Surrogate-model predictions

[ML-estimated HSE06] polar orthorhombic HfO2, Li_i defect in the first coordination shell of an extra O atom between lattice sites (remark: shallow levels aren't counted): +2/+1 charge-state transition energy above the VBM = 0.59 eV
[ML-predicted HSE06] wurtzite GaN, nearest-neighbour configuration of Hf on the Ga sublattice and the Sn-on-Ga substitution (remark: shallow levels aren't counted): (+2/+1) level measured from the valence band maximum = 3.09 eV
[estimated HSE06] 4H-SiC, P on the C sublattice with S on the Si sublattice as its nearest neighbour (remark: shallow levels aren't counted): (+2/+1) level measured from the valence band maximum = 1.28 eV
[estimated HSE06] bulk hexagonal BN, W on B's site next to Y on B's site (remark: shallow levels aren't counted): transition level for +3/+2 relative to the VBM = 0.92 eV